A fitted model's guesses for real and hypothetical materials:

ML-r2SCAN+rVV10 gives a-Se0.67As0.2Ge0.13 (remark: a learned potential made the glass) a material density of 4.25 g/cm3. ML-r2SCAN+rVV10 predicts that Ga2O3(01-12) [R-3c] deposited on AlSb(110) [F-43m] (remark: this method failed a lab check) has a W_sep of 1.20 J/m^2. ML-HSE06 gives the orthorhombic Ba3ZnGeN4(001) surface (space group Pnna, orthorhombic) (from the bulk band edges) an ionization energy of 2.18 eV. ML-r²SCAN gives cubic Rb6CaF8 (space group Fm-3m, cubic) a high-frequency dielectric constant of 1.92. ML-r2SCAN on a learned potential's paths gives migration of the lutetium vacancy in triclinic Lu2Ti2Be17Au (space group P-1, triclinic) (path: the easiest) a migration energy barrier of 2.47 eV. ML-r²SCAN predicts that monoclinic HgGa2O4 (space group C2/m, monoclinic) has an enthalpy of formation of -1.57 eV atom⁻¹. ML-r2SCAN with hybrid band edges gives an a-Ti0.7Hf0.3O1.71N0.19 gate dielectric on Si3Ge (remark: a learned potential made the glass; this method failed a lab check) an electron tunneling barrier of 0.38 eV. ML-G0W0 with spin-orbit coupling gives tetragonal Li3Zn2Hg2Al3S10 (space group I-42d, tetragonal) an estimated band-gap energy of 3.63 eV.